Estimated by a model fitted to DFT

[surrogate HSE06] wurtzite GaN, substitutional Ge on the Ga sublattice paired with Zn on the Ga site: binding energy for Ge_Ga(+1) + Zn_Ga(-1) → Ge_Ga–Zn_Ga(0) = 0.52 eV
[surrogate HSE06] cubic In2O3, S_O substitution beside Cd in place of one In atom (remark: shallow levels aren't counted): transition level above valence band (+5/+3) = 1.11 eV
[estimated HSE06] zinc-blende GaAs, complex of Al replacing a Ga atom and a Be_Ga substitution: binding energy (positive if they attract) (Al_Ga(0) + Be_Ga(-1) → Al_Ga–Be_Ga(-1)) = -0.02 eV
[ML-estimated HSE06] cuprite Cu2O, W at a Cu site beside Ta replacing a Cu atom (remark: shallow levels aren't counted): thermodynamic charge transition level (+3/+2) from the valence band = 0.44 eV
[ML-HSE06 hybrid DFT] 4H-SiC, beryllium-on-silicon substitution paired with a vanadium-on-carbon substitution (remark: shallow levels aren't counted): acceptor ionization energy (-/0) = 1.3 eV
[ML-r2SCAN] tetragonal ZrO2, Nb_Zr–V_Zr pair, q = -3: migration energy = 3.39 eV
[ML-r2SCAN] HfO2 (space group P21/c), Sr atom at an interstitial site in charge state +2, monoclinic: kinetic barrier to long-range diffusion = 2.47 eV
[ML-predicted HSE06] bixbyite Y2O3, Hf on Y's site next to Sr on Y's site (remark: shallow levels aren't counted): 0/-1 level below the conduction band minimum = 0.26 eV
[estimated HSE06] cubic BN, substitutional S on the N site with the Ba_B substitutional defect as its nearest neighbour (remark: shallow levels aren't counted): +2/+1 level relative to the VBM = 0.82 eV
[estimated HSE06] diamond, interstitial Co next to interstitial Li (remark: shallow levels aren't counted): transition level above valence band (0/-1) = 5.25 eV
[ML-HSE06] bulk 2H-MoS2, Ca substituting for Mo as a nearest neighbour of one Ta atom in place of a host Mo atom: complex binding energy with E_F at the conduction band's bottom = -0.96 eV
[ML-HSE06] tetragonal GeO2, magnesium replacing a germanium atom paired with nitrogen in place of one oxygen atom (remark: shallow levels aren't counted): transition level above valence band (-2/-3) = 3.53 eV
[surrogate HSE] AlAs (space group F-43m), vanadium migration by the interstitial mechanism, zinc-blende, charge 0: migration barrier = 1.51 eV
[ML-predicted HSE06] α-quartz SiO2 (space group P3221), interstitial F next to interstitial vanadium (V, which isn't a vacancy) (remark: shallow levels aren't counted): transition level below conduction band (+2/+1) = 7.65 eV
[ML-HSE06] θ-Al2O3 (space group C2/m), Be on Al's site next to Ge on Al's site (remark: shallow levels aren't counted): (+1/0) level measured from the valence band maximum = 0.5 eV
[estimated HSE06] Hf0.5Zr0.5O2 in hafnia's polar orthorhombic form, with Hf and Zr in alternate (001) planes, complex of substitutional nitrogen on the oxygen sublattice and an extra, interstitial manganese atom (remark: shallow levels aren't counted): transition level above valence band (+4/+3) = 1.51 eV
[ML-predicted HSE06] hexagonal La2O3, Sn_La-Ti_La pair (remark: shallow levels aren't counted): +2/0 level relative to the VBM = 3.54 eV
[estimated HSE06] rutile SnO2, first-neighbour pair formed by C substituting for Sn and the H interstitial (remark: shallow levels aren't counted): location of ε(+2/+1) above the valence band edge = 0.05 eV
[ML-HSE06] silicon, nearest-neighbor pair of an O_i interstitial and Be at a Si site: charge-neutral pair binding energy = 0.7 eV
[estimated HSE06] rhombohedral LaAlO3, nearest-neighbor pair of hafnium at a lanthanum site and arsenic replacing a lanthanum atom (remark: shallow levels aren't counted): -1/-3 charge-state transition energy above the VBM = 4.77 eV
[estimated HSE06] InGaZnO4 (space group P2/m), Re replacing a Zn atom paired with substitutional Y on the In sublattice, an ordered alloy (remark: shallow levels aren't counted): +2/+1 level relative to the VBM = 2.61 eV
[ML-estimated HSE06] B1 MgO, P_O substitution paired with a K_i interstitial (remark: shallow levels aren't counted): energy of the +1/0 transition above the valence band top = 2.43 eV
[surrogate r2SCAN] BeO (space group P63mc), gallium hopping via vacancies, wurtzite, on O's site, paired with a vacancy of O, charge +1: energy barrier for diffusion (excluding formation) = 4.17 eV
[ML-predicted HSE06] beta-Ga2O3 (space group C2/m), P on Ga's site next to Sn on Ga's site: association energy for P_Ga(0) + Sn_Ga(+1) → P_Ga–Sn_Ga(+1) = 0.24 eV
[ML-HSE06] zinc-blende ZnSe, one Cd atom in place of a host Zn atom and C occupying one Zn site on neighbouring sites (remark: shallow levels aren't counted): energy of the +2/0 transition above the valence band top = 1.28 eV
[surrogate HSE06] cubic CaF2, Cl on F's site next to Nb on Ca's site (remark: shallow levels aren't counted): charge transition level (-1/-2) below the conduction band minimum = 0.27 eV
[ML-estimated HSE06] β-Si3N4, La on Si's site next to Te on N's site (remark: shallow levels aren't counted): +1/0 level, VBM-referenced = 1.5 eV
[estimated HSE06] In0.5Ga0.5As, with In and Ga in alternate (001) planes (the real alloy is mostly random), Nb at a site normally held by In paired with Be at a site normally held by Ga at nearest-neighbour distance (remark: shallow levels aren't counted): distance of the +1/-1 level below the conduction band = 0.09 eV
[estimated r2SCAN] ZnO, +2 state of the Pd interstitial, wurtzite: migration barrier = 0.93 eV
[ML-HSE06] bixbyite Sc2O3, nearest-neighbour configuration of Cl at a site normally held by O and F occupying one O site (remark: shallow levels aren't counted): transition level above valence band (0/-1) = 5.43 eV
[ML-estimated HSE06] germanium, In-on-Ge substitution and the Be-on-Ge substitution side by side (remark: shallow levels aren't counted): thermodynamic charge transition level (-2/-3) from the valence band = 0.5 eV
[estimated r2SCAN] BAs (space group F-43m), Ge(i)(+4), zinc-blende: activation energy for migration = 2.66 eV